| Formula | Space group | System | Method | Remark | Result |
|---|---|---|---|---|---|
| Ca₂Sr₃Si₂N₆ | C2/c | Ca vacancy defect, growth conditions giving the lowest defect formation energy | ML-r²SCAN with HSE06 band edges | further charges may be stable | energy of defect formation with the Fermi level at the gap centre 2.38 eV |
| B₅As₃S₃ | Pna2₁ | Si substitutional on As | an ML model of the study of a defect (r²SCAN+rVV10, against HSE06's band edges, with one trapped carrier's self-interaction removed) | further charges may be stable | E_f(defect) at EF = (EV + EC)/2 for the most favorable chemical potentials 0.73 eV |